crystal & theory & remark & Schottky barrier height for electrons [eV] \\
\hline
fcc Pt(100) contact to monoclinic Y2SiO5(20-1) & ML-r2SCAN+rVV10 with HSE06 band edges & this method failed a lab check & 3.51 \\
hexagonal La(0001) contact to hexagonal WSe2(0001) & ML-r2SCAN+rVV10 with HSE06 band edges & this method failed a lab check & 0.48 \\